ML estimates for possibly hypothetical materials (not simulated directly):

When CaAg2O4 in I4_1/a, No. 88 (at a temperature of 300 K) is calculated with ML-r2SCAN, the percentage share of four-phonon interactions in the scattering of heat-conducting phonons is 4.43.

When the (010) facet of ReTcSb2O4F16 in P-1, No. 2 is calculated with ML-r²SCAN+rVV10, the estimated forbidden gap width at the crystal surface is 3.06 eV.